Machine-learning estimates, not calculations

ML-estimated HSE06 gives B_i migration in GaP (charge state 0) a migration barrier of 0.93 eV.
ML-predicted HSE06 predicts that Co_i migration in AlN (charge state +2) has a migration barrier of 1.64 eV.
surrogate r²SCAN gives Zr migration by the interstitial mechanism in C in Fd-3m (diamond-cubic, charge +1) a migration barrier of 2.4 eV.
ML-estimated r²SCAN gives Ta-vacancy-assisted migration of Ta-site Se in WC-type NTa a migration barrier of 3.7 eV.
surrogate r²SCAN gives vanadium migration by the interstitial mechanism in SiC in P63mc (4H, charge +1) a migration barrier of 2.95 eV.
ML-predicted HSE06 predicts that Hf_i migration in wurtzite BeO (charge state +4) has a migration barrier of 2.85 eV.
estimated r²SCAN predicts that Ni migration by the vacancy mechanism in HfO2 in P21/c (monoclinic, on Hf's site, paired with a vacancy of Hf, charge +2) has a migration barrier of 3.22 eV.
ML-estimated HSE06 gives N migration by the interstitial mechanism in ZrSiO4 in I41/amd (zircon-type, charge -1) a migration barrier of 1.44 eV.
estimated r²SCAN predicts that W_i migration in orthorhombic N2OSi2 (charge state 0) has a migration barrier of 1.11 eV.
estimated HSE06 predicts that Mn_i migration in TeZn (charge state +2) has a migration barrier of 0.66 eV.
surrogate r²SCAN gives Ge_i migration in InP (charge state 0) a migration barrier of 0.77 eV.
estimated r²SCAN predicts that Ga-vacancy-assisted migration of Ga-site Fe in GaN (charge state -4) has a migration barrier of 2.01 eV.